Estimates for ideal, clean interfaces

When Pm-3m NbRh3(100) on P-1 CaGe2O5(010) is calculated with ML-predicted r²SCAN+rVV10 (remark: this method failed a lab check: work of separation), the ideal work of separation is 2.09 J/m2.

When P4/mmm PdHg(110) on Pm-3m FeNi3(111) is calculated with ML-predicted r²SCAN+rVV10, the ideal work of separation is 3 J/m2.

When Pt$_{2}$Ge$_{3}$(100) on rhombohedral indium monoselenide (0001) is calculated with ML-predicted r²SCAN+rVV10 (remark: this method failed a lab check: work of separation), the ideal work of separation is 0.77 J/m2.

We ran ML-predicted r²SCAN+rVV10 on erbium arsenide (100) on ruthenium dioxide (101) and found that its ideal work of separation is 1.89 J/m2.